compound	space group	case	functional	remark	result
LaIr5 on diamond(111)	-	-	ML-r2SCAN with HSE06 band edges	this method failed a lab check	Schottky barrier to the conduction band 4.0 eV
Sc2VCo20B6	C2	(30-2) surface	an ML model of the study of adsorption in HSE06 (starting from r2SCAN's structures)	-	adsorption energy E_ads of CO calculated with the HSE06 hybrid functional -2.2 eV
tetragonal Ga2 Mg1 Se4 (213) surface	I-42m	-	ML-r2SCAN+rVV10	-	surface formation energy 0.6 J m-2
hexagonal Hf5 N6	P63/mcm	neutral N vacancy (VN), N-rich chemical potentials	ML-r2SCAN	-	formation enthalpy 3.7 eV
GaAs(110)/LaPd3 interface	-	-	ML-r2SCAN	-	energy per unit interface area 0.1 J m-2
(SnO2)0.889(Ga2O3)0.032(ZnO)0.053(Al2O3)0.026 glass	-	-	ML-r2SCAN+rVV10	a learned potential made the glass	E 130 GPa
GaS monolayer/HfN(100)	-	-	ML-r2SCAN+rVV10 with HSE06 band edges	this method failed a lab check	Schottky barrier to the conduction band 0.6 eV
AgIn5Se8(001) covered by Bi2O2Se(103)	-	-	ML-r2SCAN+rVV10	this method failed a lab check	interface separation energy 0.5 J m-2
hexagonal Ba1 Pt1 Sb1 (11-20) surface	P-6m2	-	ML-r2SCAN	-	vacuum work function 3.5 eV
trigonal Ba2 Ca1 O3 (21-32) surface	P-3m1	from the bulk band edges	ML-r2SCAN	-	IP 3.3 eV
largely disordered RuZr electrode on HfO2	-	-	ML-r2SCAN	a learned potential made the glass; this method failed a lab check	eWF 3.7 eV
tetragonal Ag2 Fe1 Ge1 S4	I-4	-	ML-r2SCAN	without LO-TO splitting	highest-frequency Γ mode without LO–TO splitting 358 cm-1
MoSSe monolayer (S side down)/TiTe2	-	-	ML-r2SCAN+rVV10	-	unrelaxed work of separation W_sep 0.3 J m-2
RbY5Te8	C2/m	-	ML-r2SCAN+rVV10	-	compression modulus 29 GPa
orthorhombic Cu2 Ga1 Ge1	Cmcm	V_Ge migration, path: the easiest	ML-r2SCAN on a learned potential's paths	-	migration energy 0.7 eV
Bi2Te3 in bilayer form	-	-	ML-r2SCAN+rVV10	this method failed a lab check	separation work 0.30 J m-2